- Na3Ag5I8 (space group R-3m): ML-r2SCAN+rVV10 hole density of states mass 2.23 m_e
- Ce3Si2O8I (space group C2/c): ML-r2SCAN meta-GGA hole density of states mass 25.1 m_e
- Ca2SbO2SBr (space group P21/m): ML-r2SCAN+rVV10 hole density of states mass 3.45 m_e
- FrNa2I2Cl (space group Immm): ML-r2SCAN+rVV10 hole density of states mass 3.30 m_e
- CaY9Cr5Ti5O30 (space group P1): ML-r2SCAN+U hole density of states mass 7.5 m_e
- C2H10N2Tl2O16S4 (space group P-1): ML-r2SCAN+rVV10 hole density of states mass 7.2 m_e
- Mg9Zn2O10(OH)F (space group P-1): ML-r2SCAN+rVV10 hole density of states mass 6.3 m_e
- Cs2LiCeF6 (space group Fm-3m): ML-r2SCAN+U hole density of states mass 29.2 m_e
- Ra2Al4SiGeO12 (space group P-1): ML-r2SCAN meta-GGA hole density of states mass 7.7 m_e
- RbAgPo (space group P4/nmm): ML-r2SCAN+rVV10 hole density of states mass 1.78 m_e
- H18C13N7Cl (space group Fddd): ML-r2SCAN+rVV10 hole density of states mass 8.5 m_e
- Zr3Sc2Rh4S15 (space group P3): ML-r2SCAN+rVV10 hole density of states mass 3.34 m_e
- CdRuCl6 (space group P-1): ML-r2SCAN+rVV10 hole density of states mass 6.1 m_e
- Mn2AlCr3S8 (space group R-3m): ML-r2SCAN meta-GGA hole density of states mass 4.0 m_e
- AgF5 (space group I-43d): ML-r2SCAN+rVV10 hole density of states mass 13.5 m_e
- Cs2NiAs2O6 (space group C2/m): ML-r2SCAN+U hole density of states mass 5.9 m_e